Surrogate-model predictions

Hf0.5Zr0.5O2 in hafnia's polar orthorhombic form, with Hf and Zr in alternate (001) planes, Ga on O's site next to La on Hf's site; surrogate HSE06; energy gain upon Ga_O(+3) + La_Hf(-1) → Ga_O–La_Hf(+2) 0.98 eV
bulk hexagonal BN, nearest-neighbour pair of the Be interstitial and Na at an interstitial site; ML-estimated HSE06; binding energy (positive if they attract) (Be_i(0) + Na_i(+1) → Be_i–Na_i(+1)) 0.76 eV
zinc-blende BAs, Mg on B's site next to S on As's site; surrogate HSE06; binding energy, neutral complex from neutral partners 3.22 eV
diamond, Bi on C's site next to N on C's site; ML-estimated HSE06 (remark: shallow levels aren't counted); 0/-1 ionization level above the VBM 4.69 eV